# Neural-network predictions (not simulated directly)

With ML-r²SCAN, we obtain for the (001) surface of Sr2P2O7 [C2/m] (from the bulk band edges) a VBM depth below vacuum of 7.03 eV. With ML-r²SCAN, we obtain for the (103) surface of Li2CdTiO4 [I-42m] (from the bulk band edges) a VBM depth below vacuum of 6.49 eV. With ML-r²SCAN, we obtain for the (001) face of BCaO4Sc [Pnma, No. 62] (from the bulk band edges) a VBM depth below vacuum of 6.15 eV. With ML-HSE06, we obtain for the (011) face of B2CaO4 [P21, No. 4] (from the bulk band edges) a VBM depth below vacuum of 7.76 eV. Calculations on the (110) face of CaGe2O6Zn [C2/c, No. 15] (from the bulk band edges) with ML-HSE06 yield a VBM depth below vacuum of 8.52 eV. Calculations on the (120) face of AlBe2LiS4 [Pmn21, No. 31] (from the bulk band edges) with ML-HSE06 yield a VBM depth below vacuum of 7.06 eV. Calculations on the (211) surface of NaYZrO4 [Pbcm] (from the bulk band edges) with ML-r²SCAN yield a VBM depth below vacuum of 6.03 eV. Calculations on the (0001) face of Ag3AuS2 [R-3m, No. 166] (from the bulk band edges) with ML-r²SCAN yield a VBM depth below vacuum of 5.91 eV. With ML-HSE06, we obtain for the (11-2) surface of MgHf(AsO4)2 [C2/m] (from the bulk band edges) a VBM depth below vacuum of 8.97 eV. Calculations on the (110) face of EuH2O4Si [I-42d, No. 122] (from the bulk band edges) with ML-r²SCAN yield a VBM depth below vacuum of 2.84 eV. With ML-HSE06, we obtain for the (100) face of ordered Hg0.5Mg0.5Te [P-4m2, No. 115] (from the bulk band edges) a VBM depth below vacuum of 5.80 eV. Calculations on the (102) face of AlNiS2 [I212121, No. 24] (from the bulk band edges) with ML-HSE06 yield a VBM depth below vacuum of 6.25 eV. With ML-r2SCAN+rVV10, we obtain for the (10-10) face of AsIn2PSr [P63mc, No. 186] (from the bulk band edges) a VBM depth below vacuum of 3.09 eV. Calculations on the (100) face of Rb2Mn(H2P2O7)2·2H2O [P-1, No. 2] (from the bulk band edges) with ML-r²SCAN yield a VBM depth below vacuum of 5.68 eV. With ML-r2SCAN+U, we obtain for the (111) face of O4TaV [P21/c, No. 14] (from the bulk band edges) a VBM depth below vacuum of 6.06 eV. Calculations on the (100) face of Ag3TaTe4 [P-43m, No. 215] (from the bulk band edges) with ML-HSE06 yield a VBM depth below vacuum of 4.61 eV. Calculations on the (001) face of AgO4SbSr [P21/m, No. 11] (from the bulk band edges) with ML-r²SCAN yield a VBM depth below vacuum of 4.74 eV. With ML-r2SCAN+rVV10, we obtain for the (100) face of Be2Cd2Se5Zn [I-4m2, No. 119] (from the bulk band edges) a VBM depth below vacuum of 5.83 eV. With ML-r²SCAN, we obtain for the (101) face of KLaNdO5Pm [P4/nmm, No. 129] (from the bulk band edges) (remark: 4f levels left out) a VBM depth below vacuum of 4.26 eV. Calculations on the (110) face of HfO8Se2V [Aem2, No. 39] (from the bulk band edges) with ML-HSE06 yield a VBM depth below vacuum of 7.50 eV. Calculations on the (100) surface of Na2Cu(NO3)4 [P21/c] (from the bulk band edges) with ML-HSE06 yield a VBM depth below vacuum of 8.49 eV. Calculations on the (10-1) face of BeMoN4WZn [Pm, No. 6] (from the bulk band edges) with ML-r²SCAN yield a VBM depth below vacuum of 3.89 eV. Calculations on the (1110) face of ordered Mg0.4Cd0.6Se0.2S0.8 [I-4m2, No. 119] (from the bulk band edges) with ML-r2SCAN+rVV10 yield a VBM depth below vacuum of 6.31 eV. Calculations on the (010) face of Tl2Co(H2P2O7)2·2H2O [P-1, No. 2] (from the bulk band edges) with ML-r2SCAN+U yield a VBM depth below vacuum of 6.44 eV. Calculations on the (11-1) surface of Cs2Li2SiO4 [P-1] (from the bulk band edges) with ML-HSE06 yield a VBM depth below vacuum of 4.19 eV. Calculations on the (10-11) face of Rb2Se2 [P63/mmc, No. 194] (from the bulk band edges) with ML-r²SCAN yield a VBM depth below vacuum of 3.21 eV. With ML-HSE06, we obtain for the (001) face of IOY [P4/nmm, No. 129] (from the bulk band edges) a VBM depth below vacuum of 6.96 eV. Calculations on the (12-32) face of B2O3 [R-3c, No. 167] (from the bulk band edges) with ML-HSE06 yield a VBM depth below vacuum of 9.13 eV. With ML-HSE06, we obtain for the (110) face of Al2GeTe [I-42d, No. 122] (from the bulk band edges) a VBM depth below vacuum of 5.22 eV. Calculations on the (10-12) face of Ba6GaN5 [P63/mcm, No. 193] (from the bulk band edges) with ML-r²SCAN yield a VBM depth below vacuum of 1.92 eV. With ML-HSE06, we obtain for the (10-10) face of H9Rb3Rh2 [P63/mmc, No. 194] (from the bulk band edges) a VBM depth below vacuum of 4.54 eV. With ML-r²SCAN, we obtain for the (010) face of ordered Cd0.5Mg0.5S [Pmc21, No. 26] (from the bulk band edges) a VBM depth below vacuum of 6.70 eV.